Machine-learning estimates for real and hypothetical materials (not simulated directly).

[ML-r2SCAN on a learned potential's paths] ordered Ga0.5In0.5P (space group P-4m2, no. 115), interstitial indium diffusion, ion charge: 3, path: the easiest: migration barrier = 0.8 eV
[ML-HSE06 on a learned potential's paths] BeCdSe2 (space group P-4m2), Be migration by the vacancy mechanism, charge: 2, path: the easiest: migration barrier = 1.4 eV
[ML-r2SCAN on a learned potential's paths] Y2SnGe2 (space group P4/mbm), Y migration by the vacancy mechanism, path: the easiest: migration barrier = 1.8 eV
[ML-r2SCAN on a learned potential's paths] ZrPdP (space group Pnma), Zr migration by the vacancy mechanism, path: the easiest: migration barrier = 2.6 eV
[ML-r2SCAN+rVV10 on a learned potential's paths] Eu4OCl6 (space group P6_3mc, no. 186), interstitial europium diffusion, ion charge: 2, path: the easiest: migration barrier = 1.9 eV
[ML-r2SCAN on a learned potential's paths] MgSc2S4 (magnesium scandium sulfide) (space group Cmmm, no. 65), scandium diffusion via vacancies, ion charge: 2, path: the easiest: migration barrier = 1.4 eV
[ML-HSE06 on a learned potential's paths] InNbO4 (indium orthoniobate) (space group Cmcm, no. 63), indium diffusion via vacancies, ion charge: 3, path: the easiest: migration barrier = 1.9 eV
[ML-r2SCAN on a learned potential's paths] CaVO3 (space group R-3, no. 148), calcium diffusion via vacancies, ion charge: 1, path: the easiest: migration barrier = 1.0 eV
[ML-HSE06 on a learned potential's paths] Sr4Zr3TiO12 (space group I4mm, no. 107), interstitial strontium diffusion, ion charge: 2, path: the easiest: migration barrier = 0.6 eV
[ML-HSE06 on a learned potential's paths] ZnO (zinc monoxide) (space group Fm-3m, no. 225), zinc diffusion via vacancies, ion charge: 2, path: the easiest: migration barrier = 0.8 eV
[ML-HSE06 on a learned potential's paths] SrMoO4 (strontium molybdate(VI)) (space group I4_1/a, no. 88), strontium diffusion via vacancies, ion charge: 2, path: the easiest: migration barrier = 1.8 eV
[ML-r2SCAN on a learned potential's paths] Ti2Si (space group I4/mcm, no. 140), titanium diffusion via vacancies, path: the easiest: migration barrier = 1.4 eV